A fitted model's guesses for real and hypothetical materials (not simulated directly):

Task: estimate the ML-r²SCAN with HSE06's shift result for amorphous 77La₂O₃-23ZrO₂ (mol%) (remark: a learned potential made the glass; this method failed a lab check).
Answer: predicted optical band gap E_g from the Tauc plot 5.0 eV

Task: estimate the ML-r²SCAN with HSE06's shift result for a-Te₃₂Ge₃₁S₂₈Se₉ (remark: a learned potential made the glass; this method failed a lab check).
Answer: predicted optical band gap E_g from the Tauc plot 0.9 eV

Task: estimate the ML-r²SCAN with HSE06's shift result for amorphous Fe59Si24Nb12Ta5 oxide (remark: a learned potential made the glass; this method failed a lab check).
Answer: predicted optical band gap E_g from the Tauc plot 4.2 eV

Q: What does ML-r²SCAN with HSE06's shift give for a-Ga₁₁As₁₂Te₇S₇₀ (remark: a learned potential made the glass; this method failed a lab check)?
A: The predicted optical band gap E_g from the Tauc plot is 1.6 eV.

Q: What does ML-r²SCAN with HSE06's shift give for a-Bi₀.₉Si₀.₁O₁.₁₆₆N₀.₂₅₆ (remark: a learned potential made the glass; this method failed a lab check)?
A: The predicted optical band gap E_g from the Tauc plot is 2.7 eV.

Task: estimate the ML-r²SCAN with HSE06's shift result for amorphous Hf86B10Mg4 oxynitride with 50% N (remark: a learned potential made the glass; this method failed a lab check).
Answer: predicted optical band gap E_g from the Tauc plot 3.3 eV

Task: estimate the ML-r²SCAN with HSE06's shift result for amorphous 32.5Al₂O₃-49MgO-18.5ZrO₂ (mol%) (remark: a learned potential made the glass; this method failed a lab check).
Answer: predicted optical band gap E_g from the Tauc plot 5.5 eV

Task: estimate the ML-r²SCAN with HSE06's shift result for amorphous 61.5HfO₂-28.6SiO₂-9.9Al₂O₃ (mol%) (remark: a learned potential made the glass; this method failed a lab check).
Answer: predicted optical band gap E_g from the Tauc plot 5.8 eV

Q: What does ML-r²SCAN with HSE06's shift give for a-As₄₃Sb₆Te₅₁ (remark: a learned potential made the glass; this method failed a lab check)?
A: The predicted optical band gap E_g from the Tauc plot is 0.7 eV.

Q: What does ML-r²SCAN with HSE06's shift give for amorphous 72.1HfO₂-16.3Sc₂O₃-11.6ZrO₂ (mol%) (remark: a learned potential made the glass; this method failed a lab check)?
A: The predicted optical band gap E_g from the Tauc plot is 5.4 eV.

Q: What does ML-r²SCAN with HSE06's shift give for amorphous P18Te54S28 (remark: a learned potential made the glass; this method failed a lab check)?
A: The predicted optical band gap E_g from the Tauc plot is 0.7 eV.

Q: What does ML-r²SCAN with HSE06's shift give for amorphous Si58Hf42 oxynitride with 31% N (remark: a learned potential made the glass; this method failed a lab check)?
A: The predicted optical band gap E_g from the Tauc plot is 4.3 eV.